Estimated by a model fitted to DFT

crystal	theory	remark	work of separation [J/m²]
InN(11$\bar{2}$0) on top of Ba$_2$ZrO$_4$(001)	ML-r²SCAN+rVV10	-	1.74
Au(100) on top of TaGe$_2$(10$\bar{1}$1)	ML-r²SCAN+rVV10	-	2.54
P-3m1 PtTe2(0001) on P63/mmc Ta2GaC(0001)	ML-r²SCAN+rVV10	-	2.16
HfMo$_2$(100) on top of SiTe$_2$(01$\bar{1}$1)	ML-r²SCAN+rVV10	-	3.69
Pt(100) on top of RuTe$_2$(110)	ML-r²SCAN+rVV10	this method failed a lab check: work of separation	2.69
Rh(111) on a WO$_2$(111) (tugarinovite structure) substrate	ML-r²SCAN+rVV10	this method has passed no lab check, and failed one on pairs that react	2.53
P21/c Ba2TiO4(001) on P-3m1 La2O2S(01-11)	ML-r²SCAN+rVV10	-	0.81
Fm-3m YH2(110) on Pnma Sr2Ge(100)	ML-r²SCAN+rVV10	this method failed a lab check: work of separation	1.27
Ni$_2$Si(100) on top of A15 W(100)	ML-r²SCAN+rVV10	-	5.3
MgAu(100) on top of Ti$_2$N(110)	ML-r²SCAN+rVV10	-	3.37
La$_2$O$_2$S(01$\bar{1}$1) on top of Sr$_2$TiO$_4$(001)	ML-r²SCAN+rVV10	-	0.97
PdCoO$_2$(01$\bar{1}$2) on top of PtSn(10$\bar{1}$0)	ML-r²SCAN+rVV10	-	1.42
ZnCl$_2$(010) on top of Na$_3$OCl(110)	ML-r²SCAN+rVV10	-	1.17
NdCd(110) on top of Rb$_2$PtS$_2$(001)	ML-r²SCAN+rVV10	this method failed a lab check: work of separation	0.49
Pm-3m HoRh(111) on R-3m HgIn(10-14)	ML-r²SCAN+rVV10	-	2.57
P6/mmm YGa2(10-11) on P63/mmc Pm(0001)	ML-r²SCAN+rVV10	-	2.26
SmRh(111) on top of ZnTe(111)A	ML-r²SCAN+rVV10	this method failed a lab check: work of separation	1.76
Nb(110)/Cu2ZnGeS4(001)	ML-r²SCAN+rVV10	this method failed a lab check: work of separation	2.99
CaSe(100) on top of RuSi(100)	ML-r²SCAN+rVV10	-	1.06
HfH$_2$(112) on top of GeAsSe(001)	ML-r²SCAN+rVV10	this method failed a lab check: work of separation	1.11
TiIr$_3$(111) on top of MgCu$_2$(110)	ML-r²SCAN+rVV10	-	3.79
Sc$_5$Ge$_3$(10$\bar{1}$0) on top of Al$_2$TiO$_5$(010)	ML-r²SCAN+rVV10	this method failed a lab check: work of separation	1.88
P4/nmm Ta2Se(001) on Pmn21 AgCd2GaS4(100)	ML-r²SCAN+rVV10	this method failed a lab check: work of separation	0.42
Cu(100) on top of Y$_2$BiO$_2$(001)	ML-r²SCAN+rVV10	-	2.62